formula  symmetry  case  functional  remark  formation energy at the VBM for charge state +1 [eV]
rhombohedral InTe  No. 166  F(Te) defect, at the defect's most favorable μ limit  ML-r2SCAN+rVV10 with HSE06 band edges  further charges may be stable  1.19